Estimated by a model fitted to DFT

baddeleyite (ZrO2), Ba_Zr–C_i complex; ML-predicted HSE06 (remark: shallow levels aren't counted); transition level above valence band (-1/-2): 3.47 eV
rhombohedral LaAlO3 (#167), Sr_La–Mn_i complex; ML-HSE06 (remark: shallow levels aren't counted); transition level above valence band (+3/+2): 1.25 eV